# Machine-learning estimates for real and hypothetical materials (not first-principles results)

* Cr2SeO6 in P42/mnm, (110) surface: an ML model of the study of adsorption in HSE06+D4 (starting from r2SCAN's structures) ΔE_H* (HSE06+D4) -2.74 eV
* Rb2CdGeSe4(1 1 0) slab in I-42m: an ML model of the study of adsorption in HSE06 (starting from r2SCAN+rVV10's structures) Ead of S using HSE06 0.54 eV
* VC2O4·2H2O(1 0 0) slab in C2/c: ML-RPBE ΔE_O (RPBE) 2.04 eV
* MoPd5Au4 in P4/mmm, (001) surface: ML-RPBE ΔE_O (RPBE) 2.39 eV
* Hf2FeGe2(0 1 0) slab in C2/m: an ML model of the study of adsorption in HSE06 (starting from r2SCAN's structures) Ead of O using HSE06 -2.56 eV
* CsIrSi(1 1 0) slab in P2_13: an ML model of the study of adsorption in HSE06+D4 (starting from r2SCAN's structures) ΔE_F* (HSE06+D4) -1.81 eV
* NaLa2FeO6(1 0 0) slab in P2_1/c: an ML model of the study of adsorption in HSE06+D4 (starting from r2SCAN's structures) OH adsorption energy (HSE06+D4) 0.80 eV
* Na2NiO2(1 1 0) slab in Immm: ML-r2SCAN r2SCAN Ead(H2O) -0.98 eV